1. BaBiSb<sub>2</sub>Th<sub>2</sub> [#164]: ML-r2SCAN+rVV10 shear modulus 30 GPa
2. Ag5Se3 [C2/m]: ML-r2SCAN+rVV10 shear modulus 10 GPa
3. LuO<sub>6</sub>Sr<sub>2</sub>W [#12]: ML-r²SCAN shear modulus 64 GPa
4. NiScSi<sub>2</sub> [#63]: ML-r²SCAN shear modulus 67 GPa